Q: What does ML-r2SCAN with HSE06 band edges give for 4H-SiC(000-1) with a Ta3B4 overlayer (remark: this method failed a lab check)?
A: The electron barrier is 0.88 eV.

Q: What does ML-r2SCAN with HSE06 band edges give for diamond(110) with a ScGa overlayer (remark: this method failed a lab check)?
A: The electron barrier is 4.27 eV.

Task: estimate the ML-r2SCAN with HSE06 band edges result for O-terminated diamond(110) with a ZrZn2 overlayer (remark: this method failed a lab check).
Answer: electron barrier 3.58 eV

Task: estimate the ML-r2SCAN with HSE06 band edges result for WRh3 on diamond(001) (remark: this method failed a lab check).
Answer: electron barrier 4.39 eV

Q: What does ML-r2SCAN with HSE06 band edges give for BeTe(001) with a CuTe overlayer (remark: this method failed a lab check)?
A: The electron barrier is 2.14 eV.

Task: estimate the ML-r2SCAN with HSE06 band edges result for InGaP2(110) with a Mg2La overlayer (remark: this method failed a lab check).
Answer: electron barrier 0.71 eV

Q: What does ML-r2SCAN with HSE06 band edges give for Ag3Sb on AlGaSb2(001) (remark: this method failed a lab check)?
A: The electron barrier is 0.58 eV.

Task: estimate the ML-r2SCAN with HSE06 band edges result for ZnO(000-1) with a V3Sb overlayer (remark: this method failed a lab check).
Answer: electron barrier 0.10 eV

Task: estimate the ML-r2SCAN with HSE06 band edges result for ScNi2Ga on Ge(110) (remark: this method failed a lab check).
Answer: electron barrier 0.38 eV

Q: What does ML-r2SCAN with HSE06 band edges give for ZnS(110) with a TiP overlayer (remark: this method failed a lab check)?
A: The electron barrier is 1.32 eV.

Q: What does ML-r2SCAN with HSE06 band edges give for InP(001) with a Mg5Ga2 overlayer (remark: this method failed a lab check)?
A: The electron barrier is 0.15 eV.

Task: estimate the ML-r2SCAN with HSE06 band edges result for YSn3 on 4H-SiC(000-1) (remark: this method failed a lab check).
Answer: electron barrier 2.32 eV

Task: estimate the ML-r2SCAN with HSE06 band edges result for 4H-SiC(0001) with an Y overlayer (remark: this method failed a lab check).
Answer: electron barrier 1.11 eV

Q: What does ML-r2SCAN with HSE06 band edges give for Si(001) with a MgAg overlayer (remark: this method failed a lab check)?
A: The electron barrier is 0.41 eV.

Task: estimate the ML-r2SCAN with HSE06 band edges result for Ge(001) with a RhTe overlayer (remark: this method failed a lab check).
Answer: electron barrier 0.65 eV

Q: What does ML-r2SCAN with HSE06 band edges give for AlAs(001) with a Mg2Er overlayer (remark: this method failed a lab check; 4f levels left out)?
A: The electron barrier is 0.47 eV.

Q: What does ML-r2SCAN with HSE06 band edges give for Si(110) with an Ag3Sn overlayer, with Zn segregated at the interface (remark: this method failed a lab check)?
A: The electron barrier is 0.64 eV.

Task: estimate the ML-r2SCAN with HSE06 band edges result for Si(111) with a NiGa overlayer (remark: this method failed a lab check).
Answer: electron barrier 0.56 eV

Q: What does ML-r2SCAN with HSE06 band edges give for GaAs(110) with an InBi overlayer (remark: this method failed a lab check)?
A: The electron barrier is 0.84 eV.

Q: What does ML-r2SCAN with HSE06 band edges give for LaH2 on AlN(0001) (remark: this method failed a lab check)?
A: The electron barrier is 1.15 eV.

Q: What does ML-r2SCAN with HSE06 band edges give for diamond(111) with a Nb3In overlayer (remark: this method failed a lab check)?
A: The electron barrier is 4.05 eV.

Task: estimate the ML-r2SCAN with HSE06 band edges result for Ta on AlN(0001) (remark: this method failed a lab check).
Answer: electron barrier 2.75 eV

Task: estimate the ML-r2SCAN with HSE06 band edges result for ErSb on α-Ga2O3(0001) (remark: this method failed a lab check; 4f levels left out).
Answer: electron barrier 0.36 eV

Task: estimate the ML-r2SCAN with HSE06 band edges result for InP(110) with a VPt3 overlayer (remark: this method failed a lab check).
Answer: electron barrier 0.35 eV